Rough figures, taken from calculations and perturbed at random.

For reference, the approximate r2SCAN (Ansatz, unrelaxed, k points: 4, spin orbit: False) electron SBH shift for a substitutional boron impurity at the amorphous-Hf0.50Si0.50-on-Si contact (sample 4, atomic plane 1, Si site 2, first shell of 1 Hf and 3 Si) is 0.23 eV.
Approximate HSE06 (VASP, unrelaxed, k points: 2) electron SBH shift for an amorphous Ti0.50(Si,Ge)0.50 contact to Si0.5Ge0.5 with C replacing Ge at film site 11 (neighbors: 6 Ti + 2 Si, sample 10): 0.1 eV.
According to approximate HSE06 with spin–orbit coupling, the electron SBH shift for substitutional Ga on Si site 5 (7 Ti and 1 Si neighbors) in the film of the amorphous Ti0.50Si0.50/Si contact (sample 9) equals about 0.02 eV.
System: In in a void of the film (site 3, with 3 Ti and 8 Si as neighbours) at a contact of amorphous Ti0.50Si0.50 on Si, sample 25; functional: approximate r2SCAN (VASP, relaxed, spin orbit: False); electron SBH shift: 0.3 eV.
Approximate r2SCAN (VASP, unrelaxed, k points: 2) electron SBH shift for substitutional Se on Si site 13 (6 Ti and 1 Si neighbors) in the film of the amorphous Ti0.50Si0.50/Si contact (sample 8): -0.05 eV.
For a system consisting of Sb for Si in plane 5 (site 3, with 4 Si as neighbours) at a contact of amorphous Ni0.50Si0.50 on Si, sample 4, the approximate r2SCAN (VASP, unrelaxed, k points: 4, spin orbit: False) electron SBH shift is about -1.33 eV.
With the approximate r2SCAN (VASP, relaxed) functional, the electron SBH shift for the In-doped a-Ti0.50Si0.50/Si contact (wide sample 10, dopant on Si site 10 in the film, next to 4 Ti + 3 Si) works out to 0.02 eV.
The approximate r2SCAN (VASP, unrelaxed) data give the electron SBH shift for As for Ge in plane 3 (site 1, with 4 Ge as neighbours) at a contact of amorphous Ti0.50Ge0.50 on Ge, sample 2 as -0.5 eV.
